Surrogate-model predictions for known or invented materials (not first-principles results):

Crystal & Space group & Case & Theory & Remark & Defect formation energy E_f (E_F at midgap, most favorable chemical potentials) [eV] \\
\hline
GaO6Sb3 & P-1 & B dopant on a Sb site (B_{Sb}) & an ML model of the study of a defect (r2SCAN, against HSE06's band edges) & further charges may be stable & 1.9 \\